# Values estimated by a neural network (not simulated directly)

ML-r²SCAN on a learned potential's paths run on PtSiO₄ (R-3m, no. 166), silicon diffusion via vacancies, ion charge: 3, path: the easiest finished: E_m = 2.7 eV